Estimated by a model fitted to DFT

anatase titanium dioxide, vanadium in an interstitial position next to silicon incorporated on the titanium sublattice by ML-predicted DFT-HSE06 → binding energy Eb (neutral pair from neutral constituents, isolated defects minus complex) 0.33 eV
monoclinic hafnia, tantalum incorporated on the hafnium sublattice next to rhenium incorporated on the hafnium sublattice (Ta_{Hf}–Re_{Hf}) by ML-predicted DFT-HSE06 → binding energy Eb (Re_{Hf} (q = 0) + Ta_{Hf} (q = +1) -> (Re_{Hf}-Ta_{Hf}) (q = +1), isolated defects minus complex) 0.07 eV